Surrogate-model predictions

We ran ML-estimated HSE on the Ca_Hf-Si_Hf complex in ferroelectric orthorhombic hafnium oxide (remark: shallow levels aren't counted) and found that its (2−/4−) charge transition level above the VBM is 5.42 eV.
When the Si_Al-Si_Al complex in θ-alumina is calculated with surrogate HSE (remark: shallow levels aren't counted), the (2+/0) charge transition level above the VBM is 5.46 eV.
When the S_C-Li_i complex in 4H-silicon carbide (P63mc) is calculated with ML-estimated HSE (remark: shallow levels aren't counted), the (3+/+) charge transition level above the VBM is 1.7 eV.
When the Al_Zr-Na_Zr complex in monoclinic zirconia is calculated with ML-estimated HSE (remark: shallow levels aren't counted), the (2−/4−) charge transition level above the VBM is 2.17 eV.
When the F_O-Mg_Ge complex in α-quartz germanium dioxide is calculated with surrogate HSE (remark: shallow levels aren't counted), the (2+/+) charge transition level above the VBM is 0.28 eV.